Machine-learning estimates, not calculations

cubic Sc$_2$O$_3$, pair made of a C substitutional on Sc and a C interstitial by ML-estimated HSE06 hybrid DFT => binding energy (positive if they attract) (between neutral defects) 4.09 eV
polar orthorhombic HfO$_2$ (space group Pca2$_1$), pair made of a Be substitutional on Hf and an In substitutional on Hf by ML-HSE06 hybrid DFT => binding energy (positive if they attract) (Fermi level at the conduction band's bottom) -0.07 eV